{"compound": "Hf2CoGe2As6O18", "space_group": "P63mc", "method": "ML-DFT-r2SCAN", "elastic constant C44 [GPa]": 24.2}
{"compound": "Zn4IrPt2", "space_group": "Cmmm, no. 65", "method": "ML-DFT-r2SCAN", "elastic constant C44 [GPa]": 66.3}
{"compound": "LaMg2H7", "space_group": "P41212", "method": "ML-DFT-r2SCAN", "elastic constant C44 [GPa]": 46.9}
{"compound": "Mo4W4V3", "space_group": "I4/mmm, no. 139", "method": "ML-DFT-r2SCAN", "elastic constant C44 [GPa]": 98.6}
{"compound": "Sn2Sr", "space_group": "P6/mmm, no. 191", "method": "ML-DFT-r2SCAN", "elastic constant C44 [GPa]": 12.3}
{"compound": "Zr2NIr3", "space_group": "R-3m, no. 166", "method": "ML-DFT-r2SCAN", "elastic constant C44 [GPa]": 110.9}
{"compound": "Ga2VTa6", "space_group": "P-62m, no. 189", "method": "ML-DFT-r2SCAN", "elastic constant C44 [GPa]": 102.9}
{"compound": "In2ScY2", "space_group": "P4/mbm, no. 127", "method": "ML-DFT-r2SCAN", "elastic constant C44 [GPa]": 56.9}